Estimated by a model fitted to DFT

We ran ML-estimated r2SCAN on migration of the tellurium interstitial in wurtzite aluminum nitride [P6_3mc] (q = +1) and found that its migration barrier is 1.45 eV.
We ran estimated HSE06 on Sr on Hf's site next to Zn on Hf's site in HfZrO4 [Pc] (an ordered alloy) and found that its association energy for (Sr_Hf-Zn_Hf) (q = 0) formed from Sr_Hf (q = 0) + Zn_Hf (q = 0) (> 0 is attractive) is 1.4 eV.
When the scandium–calcium complex (Sc_Ti–Ca_Ti) in antiferrodistortive strontium titanate is calculated with ML-HSE06 (remark: shallow levels aren't counted), the charge-state transition level (0/1-) under the CBM is 2.9 eV.
We ran estimated HSE06 on the iron–carbon complex (Fe_Al–C_Al) in corundum (alumina) (remark: shallow levels aren't counted) and found that its charge-state transition level (4-/5-) under the CBM is 0.81 eV.